Surrogate-model predictions

When the cubic SrZrO$_3$(110)/tetragonal BaSrTi$_2$O$_6$(100) [perovskite (110)] interface is calculated with surrogate r2SCAN+rVV10, the ideal work of separation (W$_{sep}$) is 2.9 J m⁻².
We ran surrogate r2SCAN+rVV10 on the rhombohedral Sb(0001)/orthorhombic RuB$_2$(001) interface and found that its ideal work of separation (W$_{sep}$) is 1.87 J m⁻².
When the tetragonal Nb$_3$B$_2$(100)/hexagonal NiSb(10$\bar{1}$0) interface is calculated with surrogate r2SCAN+rVV10, the ideal work of separation (W$_{sep}$) is 3.14 J m⁻².
When the rhombohedral NaHoS$_2$(10$\bar{1}$4)/tetragonal CuInSe$_2$(110) interface is calculated with surrogate r2SCAN+rVV10, the ideal work of separation (W$_{sep}$) is 0.56 J m⁻².